Estimates, from a fitted model

For each compound: ML-estimated C44 [GPa]; ML-estimated formation enthalpy [eV/at.]
Cr3Au = 65 0.10
ZrC0.705N0.235 = 172 -1.3
AgCl6DyRb2 = 7.0 -2.1
Nb3S9Se = 21.0 -0.9
cubic Y0.75Ce3In0.25O0.87 (#221) = 32.5 -1.2
In0.0282Ga0.9118O = 46.8 -2.0
InPd2Rh = 90 -0.38
Co3Ge = 48.1 -0.13
MgO9Pb3Ta2 = 76 -2.4
MnAlPt0.4Cu1.6 = 92 -0.32
BaBr11Sc3 = 6.7 -2.0
CGeMoV = 126 -0.32
Fe0.46Ni3.54 = 128 -0.08
Ru2Si2Sr = 64 -0.70
Ge3Y4 = 36.2 -1.0
Na3PtI4Br3 = 5.0 -0.9
Cl0.94Br0.06 = 3.63 -0.14
Cu0.9977Ir0.0023 = 77 0.00
La2H4Se3O10 = 26.8 -1.8
Re0.88Mo0.12B2 = 264 -0.42
FePrSi5 = 79 -0.42
AlAs2V = 70 -0.54
CoLa = 14.3 -0.09
GaRbTe2 = 9.4 -0.8